Machine-learning estimates, not calculations

According to ML-predicted r2SCAN+rVV10, a pyrite-type PdAs2 (111)/rhombohedral Al4C3 (0001) stack (remark: this method failed a lab check: work of separation) has a work per unit area to separate the interface into two free surfaces of 1.4 J/m². At the ML-predicted r2SCAN+rVV10 level, an orthorhombic SrCO3 (100)/orthorhombic InOF (100) stack shows a work per unit area to separate the interface into two free surfaces of 1.1 J/m². At the ML-predicted r2SCAN+rVV10 level, Ta (110)/NbC (110) (remark: this method has passed no lab check, and failed one on pairs that react) shows a reversible work per unit area to separate the interface into two free surfaces of 5.2 J/m². At the ML-predicted r2SCAN+rVV10 level, P63/mmc Mo2GaC(0001) on R-3m Pt2Te3(0001) shows a work per unit area to separate the interface into two free surfaces of 2.3 J/m². According to ML-predicted r2SCAN+rVV10, R-3c LaCuO3(01-12) on Fm-3m CaO(100) (remark: this method failed a lab check: work of separation) has a work per unit area to separate the interface into two free surfaces of 1.2 J/m². According to ML-predicted r2SCAN+rVV10, a C15 HfMo2 (111)/cubic Ti2C (111) stack has a work per unit area to separate the interface into two free surfaces of 5.7 J/m². At the ML-predicted r2SCAN+rVV10 level, a tetragonal Zr9S2 (001)/tetragonal Nb3Si2 (100) stack shows a work per unit area to separate the interface into two free surfaces of 3.9 J/m². According to ML-predicted r2SCAN+rVV10, I4/mcm Ir3Si(101) on Fm-3m Ir(111) has a work per unit area to separate the interface into two free surfaces of 5.2 J/m². At the ML-predicted r2SCAN+rVV10 level, an orthorhombic NiSi (001)/monoclinic NbAs2 (20-1) stack shows a work per unit area to separate the interface into two free surfaces of 2.2 J/m². At the ML-predicted r2SCAN+rVV10 level, a bcc Ta (110)/TaN (10-10) [P-62m] stack shows a work per unit area to separate the interface into two free surfaces of 5.4 J/m². According to ML-predicted r2SCAN+rVV10, a L12 Ni3Si (110)/orthorhombic Y3Ge5 (001) stack has a work per unit area to separate the interface into two free surfaces of 3.6 J/m². At the ML-predicted r2SCAN+rVV10 level, Fm-3m PtIn2(111) on C2/c ZnSiO3(100) (remark: this method failed a lab check: work of separation) shows a work per unit area to separate the interface into two free surfaces of 1.3 J/m². At the ML-predicted r2SCAN+rVV10 level, P4/nmm TaMoN(001) on P-62m TaN(10-11) shows a work per unit area to separate the interface into two free surfaces of 2.4 J/m². According to ML-predicted r2SCAN+rVV10, an orthorhombic YF3 (010)/orthorhombic HfGeTe4 (010) stack has a work per unit area to separate the interface into two free surfaces of 0.2 J/m². At the ML-predicted r2SCAN+rVV10 level, P6/mmm BaAg5(11-21) on R-3m Sb(01-15) shows a work per unit area to separate the interface into two free surfaces of 1.2 J/m². According to ML-predicted r2SCAN+rVV10, a bcc W (110)/cubic PbSe (100) stack (remark: this method failed a lab check: work of separation) has a work per unit area to separate the interface into two free surfaces of 2.5 J/m².